Values estimated by a neural network for known or invented materials.

With an ML model of a dielectric-dependent hybrid with spin–orbit coupling, we obtain for AgNbO₃/PbZrₓTi₁₋ₓO₃ (x = 0.5), strained to PrScO₃ (001) (remark: this method failed a lab check) a conduction-band offset (second layer minus the first layer) of 1.0 eV. With ML-r2SCAN meta-GGA, we obtain for Cu₈O₈Pb₃Zn (P2) a total (electronic + ionic) dielectric constant of 14. Calculations on Ba₂GdO₄ (C222) with ML-r2SCAN meta-GGA (remark: without LO-TO splitting) yield a highest-frequency Γ mode without LO–TO splitting of 567 1/cm. With ML-r²SCANh, we obtain for Ag₃LiS₈Sc₄ (R3̄m) an E_f of -1.6 eV per atom. Calculations on BeZn19Sn20N40 (P1) with ML-HSE06 hybrid DFT yield an estimated energy band gap of 1.3 eV. Calculations on BScHf2N2 (P63/mmc) with ML-DFT-LDA yield an estimated energy band gap of 0.0 eV. With ML-r2SCAN meta-GGA, we obtain for MgLa deposited on β-Ga₂O₃(100) an interfacial energy of -5.7 J m⁻². Calculations on Zr₆FeAl₂ deposited on Ge(001) with ML-r²SCAN with HSE06 band edges (remark: this method failed a lab check) yield a Schottky barrier to the conduction band of 0.4 eV. Calculations on Hf₀.₆₇Si₀.₂₆Al₀.₀₇OxNy glass (N/(N+O) = 0.5) with ML-r2SCAN meta-GGA (remark: a learned potential made the glass) yield a static relative permittivity εr of 18. Calculations on interstitial O in KZnVO4 (Pna21) with ML-HSE06 hybrid DFT (remark: further charges may be stable) yield a (0/+) CTL above the VBM of 1.0 eV. Calculations on HfN deposited on CdZnTe₂(110) with ML-r2SCAN meta-GGA yield an interfacial energy of 1.1 J m⁻². Calculations on MgBe2Te8Se2S7 (P-1) with ML-r2SCAN meta-GGA yield a total (electronic + ionic) dielectric constant of 23. With ML-r2SCAN meta-GGA, we obtain for NiPuSi₂ (Cmcm) an E_f of -0.7 eV per atom. Calculations on Lu6Mn2Se3S5 (Pnn2) with ML-r²SCAN+rVV10 (remark: without LO-TO splitting) yield a highest-frequency Γ mode without LO–TO splitting of 331 1/cm. Calculations on a dilute Sc impurity in bcc tungsten with ML-r2SCAN meta-GGA yield a heat of solution ΔH_sol from the pure element of 0.2 eV. With an ML model of the study of a defect (r²SCAN, against HSE06's band edges), we obtain for selenium in an interstitial position in SiC (silicon carbide) (R3m) (remark: further charges may be stable) a defect formation energy (DFE) with EF at the center of the band gap, under defect-favoring growth conditions of 8.7 eV. With ML-r2SCAN meta-GGA, we obtain for the copper–tungsten anti-site defect pair in CuWO₄ (copper tungstate) (P1̄) (charge: 0) a formation energy of a close antisite pair of 3.3 eV. With an ML model of a dielectric-dependent hybrid with spin–orbit coupling, we obtain for PbZrₓHf₁₋ₓO₃ (x = 0.5)/BaZrₓSn₁₋ₓO₃ (x = 0.75), strained to PbZr₀.₅Hf₀.₅O₃ (001) (remark: this method failed a lab check) a valence-band offset (first layer minus the second layer) of 1.2 eV. With ML-r²SCAN+U, we obtain for Ge₂MoO₆ (C2/c) a shear modulus G of 44 GPa. With ML-r²SCAN+rVV10, we obtain for a film of hexagonal WB₂(0001) on hexagonal Zr₅Al₃C(0001) (remark: this method failed a lab check) a W_sep of 4.9 J m⁻². With ML-G0W0 with spin-orbit coupling, we obtain for Ba2Nb2O7 (P-1) an estimated energy band gap of 6.8 eV. Calculations on HfTa2Zn3SnN8 (P21) with ML-r²SCAN+rVV10 yield a bulk modulus B of 160 GPa. Calculations on BeSeO4 (I-4) with ML-r²SCAN, quasi-harmonic to first order yield a direction-averaged linear expansion coefficient αL(300 K) computed with the r2SCAN functional of 12 ppm/K. Calculations on a film of hexagonal C(0001) on tetragonal Ba₃SiO₅(112) with ML-r²SCAN+rVV10 (remark: this method failed a lab check) yield a W_sep of 0.3 J m⁻². Calculations on In(101) on NiSi(210) (MnP structure) with ML-r²SCAN+rVV10 (remark: this method failed a lab check) yield a W_sep of 1.8 J m⁻². With ML-r2SCAN meta-GGA, we obtain for TbDy2Co (Pnma) a bulk modulus B of 51 GPa. With ML-r²SCAN+rVV10 with HSE06 band edges, we obtain for 1L-ZrS₂ in contact with Ta(100) (remark: this method failed a lab check) a Schottky barrier to the conduction band of 0.7 eV. With ML-r²SCAN+rVV10, we obtain for W(110) in contact with rutile-structured GeO₂(110) (remark: this method failed a lab check) a W_sep of 2.0 J m⁻². With ML-r²SCAN+rVV10 with HSE06 band edges, we obtain for a strontium-site vacancy in S₂SeSrZr (Pnma) (defect formation energy minimized over growth conditions) (remark: further charges may be stable) a formation energy with the Fermi level at midgap of 1.3 eV. With ML-r²SCAN with HSE06 band edges, we obtain for a vanadium dopant on a copper site in CuFSSr (P4/nmm) (remark: further charges may be stable) a (−/0) CTL above the VBM of 2.4 eV. Calculations on 1L-ZrS₃ in contact with Al(100) with ML-r²SCAN+rVV10 yield an unrelaxed work of separation W_sep of 0.7 J m⁻². With ML-r²SCAN+rVV10, we obtain for a film of cubic YZn(110) on tetragonal CuAu(001), fit 2 (remark: this method failed a lab check) a W_sep of 3.3 J m⁻².